At the ML-r²SCAN level, amorphous Ga16Ge6As31Te47 (remark: a learned potential made the glass) shows a low-frequency dielectric constant of 19.8. At the ML-r2SCAN+rVV10 level, amorphous (In2O3)0.459(ZnO)0.361(Ga2O3)0.18 (remark: a learned potential made the glass) shows a formation energy of -1.78 eV per atom. According to ML-r2SCAN+rVV10, K2Y3GaSe3S4 (P2_1/c) has an electron effective mass m* of 0.83 m₀. According to ML-r2SCAN+rVV10, amorphous 38.7SiO2·33.1ZrO2·10.5La2O3·17.7TiO2 (remark: a learned potential made the glass) has a tensile modulus of 92 GPa. According to an ML model of a learned potential, amorphous S87Ta13 oxide has a ρ of 3.41 g cm⁻³. At the ML-r2SCAN with HSE06 band edges level, Al on Mn's site in Mn2ZrO4 (I-42d) (in the growth that favours it most) (remark: further charges may be stable) shows a midgap formation energy of 0.50 eV. At the ML-r²SCAN level, a Ca5Au3/Ge(100) stack shows a γ_int of -0.27 J/m2. According to ML-r²SCAN, a (11-20) slab of Hf6ZrC4N3 (P3m1) has a work function φ of 3.43 eV. At the ML-r²SCAN level, CaY8Zn4Ga9Co2 (I4/mcm) shows a bare plasma frequency ωpl of 1.91 eV. According to ML-r2SCAN with HSE06 band edges, a Ta/6H-SiC(000-1) stack (remark: this method failed a lab check) has an n-type Schottky barrier height of 0.57 eV. According to ML-r²SCAN, AlIr3Pt2O11 (P4mm) has a G-modulus of 106 GPa. At the ML-r²SCAN level, YFe2Te4 (R-3m) shows a G-modulus of 9.7 GPa. According to ML-HSE06, a (111) slab of Rb2KTlF6 (C2/m) (from the bulk band edges) has an ionization potential of 8.64 eV. According to ML-r²SCAN, amorphous Si0.45Hf0.41Al0.14O1.526N0.269 (remark: a learned potential made the glass) has a low-frequency dielectric constant of 10.3. At the ML model of the study of adsorption in HSE06 (starting from r2SCAN's structures) level, the (111) surface of PdGeSi (F-43m) shows a HCOO adsorption energy (HSE06) of -1.44 eV. According to ML-r2SCAN with HSE06 band edges, a TiB2/Ge(111) stack (remark: this method failed a lab check) has an n-type Schottky barrier height of 0.62 eV.